Estimates, from a fitted model

For each compound: ML-estimated E_g [eV]; ML-estimated high-frequency dielectric constant; ML-estimated characteristic Debye temperature [K]; ML-estimated average atomic volume [Å^3]
Mn3Te0.9S0.1O6 = 2.83 3.72 419 12.30
CdSe0.56S0.44 = 1.95 5.7 196 26.7
TlCa2Br5 = 4.40 3.35 145 33.7
SnB2S3F2 = 2.96 5.2 310 16.06
Cu0.1Ag0.9I = 2.69 4.53 107 32.8
ErSbO4 = 4.27 3.79 421 12.51
Ga8S2.13Te12.87 = 1.17 9.6 199 29.8
Ca2HfO6Si = 6.14 3.60 595 11.45
Sr3Ag2(SnSe4)2 = 1.60 7.4 197 26.8
Sb2Se2.37S0.63 = 1.20 15.0 181 26.5
Nd2S2.3O0.7 = 2.88 6.3 295 21.7
Sr2MoO5 = 3.51 3.80 367 14.79
CsZn2B3S7 = 3.61 4.20 246 22.4
O2PdZn = 1.39 6.9 384 11.50
Li2CdGeTe4 = 1.11 7.1 177 30.1
GaTlGe3Se8 = 2.09 7.1 181 27.2
trigonal Ge0.88Si0.12O2 (P3121) = 5.55 2.83 379 13.07
ISZn = 2.90 5.1 178 28.3
SrGe3P3 = 1.38 11.2 315 22.7
LaVH5O16 = 2.94 2.87 296 12.32
Sr3Ge(AsSe4)2 = 1.38 7.1 206 27.1
LiS2Y = 3.60 5.0 353 20.5
BaTi0.05Sn0.95O3 = 3.45 4.22 511 13.83
NaCs2P3H2O10 = 7.03 2.33 282 15.24
RuSi2 = 0.83 19.6 600 13.81
RbEr(SnSe3)2 = 1.65 6.1 158 30.5
GdIn(SbO4)2 = 3.49 3.99 419 12.58
NiB2F8 = 5.96 1.86 388 11.33
Al4GeO4 = 2.95 4.79 568 14.22
FeCSNCl2 = 2.66 3.80 211 21.4
orthorhombic potassium triiodide (Pnma) = 1.77 4.61 98.5 43.4
Mg0.21Zn0.79WO4 = 3.82 4.42 385 11.20